Machine-learned estimates follow: all values approximate what the named method would give, and none is a calculation or measurement. Some random noise has been added.

Within ML-predicted r2SCAN+rVV10, the relaxed adhesion energy (work per area to split the interface, minimized over which surface keeps the impurity) for the tin(100)/corundum-structured alumina(0001) boundary decorated with 11.9 atoms of S per square nanometre (remark: this method failed a lab check: a work of adhesion's change between two substrates) comes to 0.5 J/m2.
For a system consisting of a defect pair of a C atom occupying a N lattice site and a Mo atom occupying an Al lattice site in wurtzite AlN (#186), the ML-predicted DFT-HSE06 complex binding energy for neutral pair from neutral constituents (positive means attraction) is about 2.8 eV.
At the ML-predicted DFT-r2SCAN level, the best-site segregation energy (interface minus semiconductor interior) for an extra F atom between lattice sites where thallium meets germanium(110) (remark: an idealized interface) is -1.9 eV.
For the binding energy (positive if they attract) (between neutral defects) of a Mg–Mn defect pair (Mg_Si–Mn_Si) in β-trisilicon tetranitride, ML-predicted DFT-HSE06 yields 1.8 eV.
For the association energy (neutral defects, energy cost of separating the pair) for the P_{Si}-Au_{i} complex in zinc-blende SiGe (atomically ordered alloy), the ML-predicted DFT-HSE06 value is 0.2 eV.
Estimated association energy (positive if bound) for neutral pair from neutral constituents for S on Ge's site next to vanadium on Ge's site in zinc-blende SiGe (F-43m, an ordered alloy) (ML-predicted DFT-HSE06): 1.0 eV.
Applied to the (Cd_Ca + Taᵢ) complex in fluorite calcium fluoride, ML-predicted DFT-HSE06 gives the binding energy of the complex for neutral pair from neutral constituents (energy cost of separating the pair) as 1.3 eV.
Within ML-predicted DFT-r2SCAN, the segregation energy per dopant atom for the Hf interstitial at the interface between pentavanadium trisilicide and SiGe(100) (remark: an idealized interface) comes to about -3.53 eV.
Our ML-predicted r2SCAN+rVV10 estimate of the separation energy per unit area (after relaxation, impurity kept on the side that minimizes the energy) for an interface holding Al at a coverage of 0.17 ML between CuAu(101) and rock salt-structured tantalum nitride (110) (remark: this method has passed no lab check, and failed one on pairs that react) is about 2.59 J/m2.
